Estimated by a model fitted to DFT

ML-HSE06 gives the Ta_Hf-Ti_Hf pair in HfO2 (space group Pca21) a binding energy (positive if they attract) (Ta_Hf(+1) + Ti_Hf(0) → Ta_Hf–Ti_Hf(+1)) of 0.15 eV.

ML-predicted HSE06 predicts that a nearest-neighbor pair of interstitial Zr and N on the O site in Hf0.5Zr0.5O2 in hafnia's polar orthorhombic form, with Hf and Zr in alternate (001) planes has a complex binding energy, N_O(-1) + Zr_i(+4) → N_O–Zr_i(+3) of 1.53 eV.

surrogate HSE06 gives a nearest-neighbor pair of interstitial Ni and substitutional Ge on the C sublattice in 4H-SiC (space group P63mc) (remark: shallow levels aren't counted) a distance of the +2/+1 level below the conduction band of 2.72 eV.

ML-estimated HSE06 gives the F_P-Y_In pair in ZB InP a binding energy of the complex formed via F_P(+1) + Y_In(0) → F_P–Y_In(+1) of 0.68 eV.

ML-predicted HSE06 predicts that Mg on B's site next to Ta on B's site in BN (space group F-43m) (remark: shallow levels aren't counted) has a E_C − ε(0/-1) of 1.05 eV.

ML-HSE06 gives Sn on Al's site next to interstitial O in α-Al2O3 (space group R-3c) a binding energy for all-neutral constituents of 2.04 eV.

ML-estimated HSE06 gives the nearest-neighbour pair of interstitial H and a single Ni atom replacing La in hexagonal La2O3 an association energy for Ni_La(+1) + H_i(+1) → Ni_La–H_i(+2) of 0.54 eV.

estimated HSE06 gives a complex of manganese in place of one aluminum atom and a missing aluminum atom in wurtzite AlN a fixed-charge binding energy (q = 0) of 0.72 eV.